Predictions of a model fitted to DFT for known or invented materials.

Y2OS2(001) [P2_1/c], from the bulk band edges | ML-HSE06 | VBM depth below vacuum: 6.71 eV
NbSbO4F2 [P6_3/mmc] | ML-r²SCAN+rVV10 | enthalpy of formation: -2.40 eV/atom
KCo2PtGa4 [P4/mmm] | ML-r²SCAN | compression modulus: 50.4 GPa
Y4Ir2Ga [R-3m] | ML-r²SCAN | bulk resistivity at room temperature: 44.1 μΩ·cm
YPt3Al5 [Pnma] | ML-r²SCAN | compression modulus: 139 GPa
Sr3Cr2O8(012) [P-1] | ML-r²SCAN+U | surface energy γ: 0.62 J/m^2
K2SrCdP2 [Pmc21] | ML-TASK | predicted energy gap: 1.70 eV
SrZn(CN2)2(100) [Pbca], from the bulk band edges | ML-HSE06 | VBM depth below vacuum: 6.15 eV
MoSSe monolayer (S side down) contacted by Ta2Se | ML-r²SCAN+rVV10 with HSE06 band edges (remark: this method failed a lab check) | barrier height ΦBn: 0.12 eV
Zr6Mn3Se4S8 [C2/m] | ML-r²SCAN | compression modulus: 65 GPa
O in the Cu matrix (T = 750 K) | ML-r²SCAN | grain boundary segregation free energy: -0.81 eV
Si6C4Br6Cl4O15 [P-1] | ML-GW (G₀W₀@r²SCAN) | predicted energy gap: 7.83 eV
amorphous As68Ga32 oxide | ML-r²SCAN (remark: a learned potential made the glass) | static k value: 8.3
Pd(111) on TaN(10−11) (ε-TaN structure) | ML-r²SCAN+rVV10 (remark: this method failed a lab check) | work of separation: 3.66 J/m^2
YAl2Ga3B4O15 [R-3] | ML-r²SCAN | electronic part of the relative permittivity at the r²SCAN level: 3.34
ScIn2C3 [P321] | ML-r²SCAN | bulk resistivity at room temperature: 24.5 μΩ·cm